Estimates for ideal, clean interfaces

## Co2Si(001)/BiOF(001) stack
estimated r²SCAN+rVV10 results
remark: this method failed a lab check: work of separation
separation work: 0.85 J m-2

## P-3m1 CaCd2P2(0001) on R-3m TlSbTe2(0001)
estimated r²SCAN+rVV10 results
separation work: 0.41 J m-2

## PdHg(110)/ZrRh3(111) stack
estimated r²SCAN+rVV10 results
separation work: 2.99 J m-2

## Ta2Si(112)/TaRu(110) stack
estimated r²SCAN+rVV10 results
separation work: 4.72 J m-2

## OsAl2(001)/OsSb2(101) stack
estimated r²SCAN+rVV10 results
separation work: 2.7 J m-2

## monoclinic MoO2(10-1)/Ca(110) stack
estimated r²SCAN+rVV10 results
separation work: 2.45 J m-2

## Pm-3m BaZrO3(110) on I-42d AgInS2(101)
estimated r²SCAN+rVV10 results
separation work: 0.98 J m-2

## AlB2(0001)/Ta2AlC(0001) stack
estimated r²SCAN+rVV10 results
separation work: 6.4 J m-2

## Li2Se(111)/MgSiN2(010) stack
estimated r²SCAN+rVV10 results
separation work: 1.01 J m-2

## ScB12(111)/VIr3(111) stack
estimated r²SCAN+rVV10 results
separation work: 6.1 J m-2

## Cu2CdGeTe4(001)/BaZrO3(100) stack
estimated r²SCAN+rVV10 results
separation work: 0.84 J m-2

## P6/mmm NbB2(10-11) on P42/mnm IrO2(110)
estimated r²SCAN+rVV10 results
separation work: 3.02 J m-2